SrYCuSe3 [P21/m]; ML-r2SCAN+SOC; SOC-induced valence-band spin splitting 0.00 meV
La3PI3 [I4132]; ML-r2SCAN+rVV10; stiffness matrix element C44 16.9 GPa
H-terminated diamond (111) with a TiSi overlayer; ML-r2SCAN with HSE06 band edges (remark: this method failed a lab check); φBp 0.62 eV
Ba3In7Mg2 [R-3m, No. 166]; ML-r2SCAN; ρ0λ product 20.3 ×10⁻¹⁶ Ω m²
SrICl [P32]; ML-r2SCAN+rVV10; vibrational free energy at 1000 K -511 meV per atom
LaMo2N6Sc [P6_3mc, No. 186]; ML-r2SCAN; vibrational free energy at 1000 K -211 meV per atom
In2MnO6Zn [R3, No. 146], at 300 K; ML-r2SCAN+U; percent of heat-carrying phonon scattering due to four-phonon processes 8.0
Ag3La2Mg [Pmm2, No. 25]; ML-r2SCAN; imaginary part of the dielectric function at 633 nm 11.4